This document contains no calculations or measurements, only machine-learned estimates of what each named method would give. Some random noise has been added.

Entry for interstitial Co at the interface of Ge(110) with an overlayer of Pt (remark: an idealized interface): estimated r2SCAN segregation energy (energy change on moving the dopant from inside the semiconductor to its most stable interface site) = about -1.69 eV.
According to estimated HSE06, the total complex binding energy (summed formation energies of the neutral constituents minus that of the neutral cluster) for a complex of one vacancy and one Mg and two In on adjoining lattice sites in diamond-cubic Ge (Fd-3m, cubic) equals 3.5 eV.
The short answer is that the estimated HSE06 pair stabilization energy (energy saved by combining two neutral defects into a neutral complex) for the nearest-neighbour pair of H on the Se sublattice and Ti at a site normally held by W in single-layer WSe₂ is 0.9 eV.
Entry for an overlayer of Os(0001) on rutile-structured TiO₂(100) with 1.0e15 H atoms per square centimetre at the buried interface (remark: this method failed a lab check: a work of adhesion's change between two substrates): estimated r²SCAN+rVV10 impurity-modified work of separation = 0.57 J m⁻².
Note on a vacancy decorated with one As and two In on adjacent substitutional sites in diamond cubic Si (Fd-3m) (remark: all defects neutral): overall binding energy with estimated HSE06 is 4.9 eV.
Result for Nb at an interstitial site at the YIr/Si(001) interface (remark: an idealized interface), estimated r2SCAN level, dopant segregation energy (positive if the dopant prefers the semiconductor interior to every interface site): -1.62 eV.
Modelling RuAl(110) deposited over 7.9 H atoms per square nanometre on Re-terminated ReB₂(0001) (remark: this method has passed no lab check, and failed one on pairs that react) with estimated r²SCAN+rVV10, one finds that the relaxed work of adhesion is 3.58 J m⁻².
Method: estimated r2SCAN; property: best-site segregation energy (interface minus semiconductor interior); structure: P occupying one Si site where amorphous Si₀.₂Ti₀.₈O₂ meets SiGe(001) (remark: an idealized interface; a learned potential made the glass); value: -0.59 eV.
Here the best-site segregation energy for substitutional In on the Si site at the interface between BeCu and SiGe(001) (remark: an idealized interface) is given by estimated r2SCAN as -0.9 eV.
Estimated r2SCAN | interstitial Ru sitting between the La₅Si₃ film and the Si(001) surface (remark: an idealized interface) | dopant segregation energy (best interface site relative to the semiconductor interior, negative if the interface is preferred) | about -2.4 eV
Estimated segregation energy for N on a host lattice site at the boundary between Si(110) and a film of W (remark: an idealized interface) (estimated r2SCAN): -2.15 eV.
Method: estimated HSE06; property: E_bind (> 0 is attractive) for neutral defects; structure: Cl on O's site next to Sb on O's site in tetragonal SrTiO3 (I4/mcm); value: about 2.0 eV.
The estimated r2SCAN prediction for the interfacial segregation energy of interstitial Cr at the boundary between SiGe(110) and a film of Mo₃Si (remark: an idealized interface) is about -2.7 eV.
The binding energy of the complex for neutral defects (positive if bound) that estimated HSE06 assigns to the V_Si-Ag_i complex in elemental silicon (Si) is about 3.7 eV.
